a SnCa5Se6(11-20) slab in P6 was studied in ML-r2SCAN+rVV10, where its surface energy equals 0.68 J/m².
Within ML-r2SCAN, the (100) surface plane of MgFe2O4 (magnesium ferrite) in Fd-3m is found to have a surface energy of 1.29 J/m².
an AlCuTeSe(010) slab in Cc was studied in ML-r2SCAN+rVV10, where its surface energy equals 0.54 J/m².
Within ML-r2SCAN, an In16CoGe15O48(001) slab in P312 is found to have a surface energy of 1.04 J/m².
a MgCd2Hg2Te5(118) slab in I-4m2 was studied in ML-r2SCAN+rVV10, where its surface energy equals 0.36 J/m².
Within ML-r2SCAN+rVV10, a Cu3Na2FrP2(10-11) slab in R-3m is found to have a surface energy of 0.58 J/m².
The (11-2) surface of C30H10O2F10Te12 in P-1 was studied in ML-r2SCAN+rVV10, where its surface energy equals 0.16 J/m².
Within ML-r2SCAN, a FeHfS3O12(0001) slab in P63/mmc is found to have a surface energy of 0.59 J/m².
The (111) surface of TiZr3N in Pm-3m was studied in ML-r2SCAN+rVV10, where its surface energy equals 2.19 J/m².
Within ML-r2SCAN, a MgLaCsTe3(111) slab in Cmcm is found to have a surface energy of 0.28 J/m².
a MgK4F6(11-20) slab in R-3c was studied in ML-r2SCAN+rVV10, where its surface energy equals 0.45 J/m².
Within ML-r2SCAN, a SrBaCs2H6(210) slab in Fm-3m is found to have a surface energy of 0.33 J/m².
an YSiTaO6(2-1-12) slab in P312 was studied in ML-r2SCAN, where its surface energy equals 1.15 J/m².
an Ir4Th3(3-2-12) slab in R-3 was studied in ML-r2SCAN+rVV10, where its surface energy equals 1.60 J/m².
Within ML-r2SCAN, a Ni2Na3O6(001) slab in C2/m is found to have a surface energy of 0.77 J/m².
a VTaC(01-12) slab in P3m1 was studied in ML-r2SCAN+rVV10, where its surface energy equals 3.24 J/m².
The (801) surface of HfZr3Co4 in Pmmm was studied in ML-r2SCAN, where its surface energy equals 2.18 J/m².
a Ru13Cr3(131) slab in Amm2 was studied in ML-r2SCAN, where its surface energy equals 2.71 J/m².
Within ML-r2SCAN, an In15Mn8SbO40(010) slab in Cm is found to have a surface energy of 1.32 J/m².
Within ML-r2SCAN+rVV10, a Sr2K2I3Br3(010) slab in P-1 is found to have a surface energy of 0.21 J/m².
Within ML-r2SCAN, a HfPdCdAgTe4(101) slab in I-4 is found to have a surface energy of 0.29 J/m².
Within ML-r2SCAN, the (210) surface of Ta6W3Mo in P21/m is found to have a surface energy of 2.97 J/m².
Within ML-r2SCAN, a Sn3Ag2PtNa3(101) slab in Pnma is found to have a surface energy of 0.51 J/m².
a RhYSr3O6(11-20) slab in R-3c was studied in ML-r2SCAN, where its surface energy equals 1.09 J/m².